Estimates from a network trained on simulations for real and hypothetical materials (not first-principles results).

According to ML-r²SCAN+rVV10, SrLa2Se4 (Pnma, #62) has an energy of the next conduction band above the lowest one of 0.15 eV.
At the ML-DFT (r2SCAN) level, TaBiO4 (Pnna, #52) shows an energy of the next conduction band above the lowest one of 0.01 eV.